the NbIr/AlN (0001) interface was studied in ML-r²SCAN with HSE06 band edges (remark: this method failed a lab check), where its electron barrier equals 2.93 eV.
orthorhombic V12PtSi3 (Pmmm) was studied in ML-DFT (r2SCAN), where its plasma frequency equals 2.27 eV.
Within ML-DFT (r2SCAN), the (010) surface of TaCr6In3W6 (Pm) is found to have a surface energy of 2.13 J/m2.
Al6Pd16Ge7 (Fm-3m) was studied in ML-DFT (r2SCAN), where its shear modulus equals 41.5 GPa.
glassy As18B29Se39Te14 was studied in ML-DFT (r2SCAN) (remark: a learned potential made the glass), where its static dielectric constant equals 10.3.
The (100) surface of Ti2Pt2Zn (Pnna) was studied in ML-DFT (r2SCAN), where its surface energy equals 1.76 J/m2.
Within ML-r²SCAN+rVV10, tetragonal BeZnInTe2As (I-4) is found to have a shear modulus of 30.5 GPa.
an amorphous SiO2/HfO2 gate stack with 75% Ta–25% Sr oxide dipole layer was studied in ML-DFT (r2SCAN) (remark: a learned potential made the glass; this method failed a lab check; the HfO2 is largely crystalline), where its threshold shift equals -0.440 V.